the (02-21) Bi6PbO12 surface in No. 148 was studied in ML-r²SCAN, where its surface energy σ equals 0.3 J/m².

tin dioxide (100) with a titanium aluminide (101) overlayer was studied in ML-r2SCAN+rVV10 (remark: this method failed a lab check), where its separation work equals 4.1 J/m².

Bi2Sn17 in No. 166 was studied in ML-r2SCAN+rVV10, where its bulk modulus B equals 47 GPa.

Within ML-r²SCAN, Ta5Sn6Hf in No. 156 is found to have an electrical resistivity at 300 K of 67 μΩ cm.

Within ML-r²SCAN, Ra4MnCoWSO12 in P21 is found to have a hole effective mass of 9 m_0.

Within ML-r²SCAN, the (110) surface of V3As in P42/n is found to have a surface energy σ of 1.8 J/m².

Within ML-r2SCAN+rVV10, a-Ta0.53Ti0.47O2.27 (remark: a learned potential made the glass) is found to have a density ρ of 6.2 g/cm³.

a Fm-3m copper (110)/Imm2 SrSi6N8 (010) stack was studied in ML-r2SCAN+rVV10 with HSE06 band edges (remark: this method failed a lab check), where its n-SBH equals 2.6 eV.

Within ML-r²SCAN, Be7P3ON9 in No. 25 is found to have a static dielectric constant κ of 8.

Within ML-r²SCAN, ZnCe6Si2Te14 in No. 143 is found to have a formation energy from the elements of -1.2 eV atom⁻¹.

Within ML-r²SCAN, the PtIn–hafnium oxide interface (remark: a learned potential made the glass; this method failed a lab check) is found to have an effective work function of 4.2 eV.

an indium phosphide/GaAsP (87.5% P) heterostructure on a (001) InP substrate was studied in ML-HSE06 + spin-orbit coupling (remark: this method failed a lab check), where its E_v(first layer) - E_v(second layer) equals -0.4 eV.

Within ML-RPBE, the (11-20) surface of Li2InAs in P63/mmc is found to have a RPBE ΔE_ads(*N) of 1.0 eV.

the (010) HgCu2GeS4 surface in No. 31 was studied in ML-r²SCAN, where its ionization potential (IP) equals 5.2 eV.

Within ML-r2SCAN+rVV10, Bi6Ca8LiFr in No. 166 is found to have a m_e* of 0.6 m_0.

Within ML-r2SCAN+rVV10 with HSE06 band edges, lithium tantalate (10−10) with a lead (111) overlayer is found to have an n-SBH of 1.1 eV.